Crystal & Space group & System & Method & Remark & Result \\
\hline
amorphous Ag16Mg84 & - & - & ML-r2SCAN+rVV10 & a learned potential made the glass & density 3.09 g cm⁻³ \\
(211) orthorhombic HfLuB$_{4}$ surface & Pbam & - & ML-r2SCAN meta-GGA & - & energy of chlorine adsorption with the regularized-restored SCAN (r²SCAN) functional -2.77 eV \\
Ba2EuNpO6 & P21/c & (10-1) surface & ML-r2SCAN meta-GGA & - & surface formation energy 0.90 J/m² \\
orthorhombic Rb$_{2}$Co$_{3}$Se$_{4}$ & Fmmm & - & ML-r2SCAN meta-GGA & - & electronic dielectric permittivity ε$_{el}$ (r2SCAN meta-GGA) 6.52 \\